Approximate values from a learned model (not first-principles results):

ML-r2SCAN with spin–orbit coupling predicts that Mg2In4Se9S3 (P21/c) has a r2SCAN gap with SOC of 1.1 eV. ML-r²SCAN predicts that Mg2In6P7Ru6 (P-1) has a modulus of hydrostatic compression of 116 GPa. ML-r2SCAN+U predicts that MnTiWO6 (P-31c) has a predicted derivative of the smallest direct gap with respect to ln V of 6.4 eV. ML-r2SCAN+rVV10 predicts that Sn(100) on ZrO2(001) (baddeleyite structure) (remark: this method failed a lab check) has a work of adhesion (capped at twice the metal surface energy) of 0.6 J/m^2. ML-r²SCAN gives TiMnIrSi (F-43m, #216) a vibrational contribution to the free energy at 50 K of 47 meV atom⁻¹. ML-r2SCAN+rVV10 gives BiBa3O3F5 (P21/m, #11) a net spin moment of 0.00 μB/atom. ML-r²SCAN gives WCuB4 (P-6m2, #187) a maximum Drude plasma frequency of 5.4 eV. ML-r²SCAN predicts that HfNi5 (Cmmm, #65) has a transverse acoustic velocity of 2.9 km s⁻¹.